Machine-learning estimates, not calculations

Fm-3m Al(110) on Pnma CaTiO3(010); surrogate r²SCAN+rVV10 (remark: this method failed a lab check: work of separation); separation work 1.43 J m-2
Pca21 PtGeSe(100) on P-4m2 AlInAs2(001) [zincblende (100)]; surrogate r²SCAN+rVV10; separation work 1.14 J m-2
cubic RbCl(100)/cubic BaS(100) stack; surrogate r²SCAN+rVV10; separation work 0.57 J m-2
cubic CoSi2(111)/tetragonal Sr4P2O(110) stack; surrogate r²SCAN+rVV10 (remark: this method failed a lab check: work of separation); separation work 0.93 J m-2
orthorhombic BaPd(010)/cubic HoTl(110) stack; surrogate r²SCAN+rVV10; separation work 1.21 J m-2
hexagonal Ti(0001)/monoclinic Sr2Ru3O10(100) stack; surrogate r²SCAN+rVV10; separation work 5.49 J m-2
hexagonal Sc5Si3(0001)/hexagonal Zn(0001) stack; surrogate r²SCAN+rVV10; separation work 2.34 J m-2
Im-3m K(111) on Pm-3n Nb3Ge(111); surrogate r²SCAN+rVV10; separation work 0.97 J m-2
hexagonal TaB2(10-11)/cubic YPt3(100) stack; surrogate r²SCAN+rVV10; separation work 3.78 J m-2
Fd-3m SrPd2(111) on P63/mmc Cr2AlC(0001); surrogate r²SCAN+rVV10; separation work 2.8 J m-2
tetragonal Pt3Ge(112)/rhombohedral Bi(01-12) stack; surrogate r²SCAN+rVV10; separation work 1.9 J m-2
orthorhombic Co2Si(101)/cubic CdS(111)A stack; surrogate r²SCAN+rVV10 (remark: this method failed a lab check: work of separation); separation work 1.56 J m-2